Estimates, from a fitted model

For each compound: ML-estimated band gap [eV]; ML-estimated heat conductivity [W m⁻¹ K⁻¹]; ML-estimated shear modulus [gigapascals]; ML-estimated enthalpy of formation [eV per atom]; ML-estimated static dielectric constant
Zn0.96Sr0.04Se: 2.69, 6.2, 26, -0.90, 9
RbSb(PSe3)2: 2.12, 0.69, 9, -0.45, 14
Ba2KBO3Cl2: 5.89, 1.36, 16, -2.88, 7.8
SrCl2·H2S: 5.60, 1.19, 13, -1.52, 7.8
Tl3Sb0.94B0.06Se3: 1.27, 0.287, 5.9, -0.33, 33
Zn0.6Zr0.4O: 2.80, 4.27, 58, -2.54, 21
ErInS3: 2.07, 1.71, 26, -1.52, 15
Mg0.6Mn0.4GeN2: 2.93, 10.7, 80, -0.63, 10
Rb2SnSeS6: 2.24, 0.82, 10, -0.73, 9
InTaS4: 1.53, 2.01, 23, -0.90, 25
SrCo2P6H4O14: 3.87, 2.24, 22, -1.95, 5.8
K3CrCuTeO7: 1.99, 2.01, 35, -1.76, 9
B0.8Fe0.2O: 3.39, 9.5, 62, -2.10, 5.8
Sr3ScCrO5.64Se0.36: 2.68, 2.14, 69, -3.13, 13
SmGaAs2: 0.69, 4.88, 41, -0.96, 23
AgYO3: 1.88, 4.50, 57, -2.06, 13
Li2Si1.9Ge0.1O5: 7.81, 4.04, 53, -2.92, 5.5
LiBiSe2: 0.21, 0.81, 21, -0.73, 90
La2AsCoO6: 1.75, 2.56, 60, -2.70, 19
Sr2PN3 [Cmc21]: 3.38, 3.43, 52, -1.21, 14
K2SiTe4Ag: 1.38, 0.495, 9, -0.61, 10
NaInSe1.83S0.17: 2.56, 0.97, 21, -0.97, 16
Hg0.58Cd0.42Se: 0.67, 1.03, 16, -0.43, 16
Al0.5In0.5As: 1.56, 8.0, 35, -0.44, 12
CaCo3Zr0.04Ti3.96O12: 1.87, 2.46, 100, -2.73, 69
NaY(PS3)2: 2.85, 1.15, 17, -1.10, 11
ZnSiGaN3: 4.03, 15.4, 120, -0.92, 10
Cu2.05Mn0.98Ge0.792Ba0.198Se4: 1.53, 1.20, 22, -0.53, 12
Cd0.2Ga0.8Sb0.94Te0.06: 0.61, 5.9, 28, -0.19, 16
Nd0.4GdSm3.6Ga3O12 [#155]: 4.97, 2.63, 66, -3.25, 18
Mn2Cu2PdS2O13: 1.60, 3.54, 26, -1.35, 8
Cs2CuBrCl3: 1.94, 0.68, 5.9, -1.64, 5.9